crystal	symmetry	case	method	defect formation energy [eV]
CdTa2O6	No. 156	neutral tantalum vacancy (VTa), tantalum chemical potential at its upper limit	ML-r2SCAN	15.47
LiSb(VO4)2	C2/m	neutral Sb vacancy, Sb-rich	ML-r²SCAN+rVV10	10.57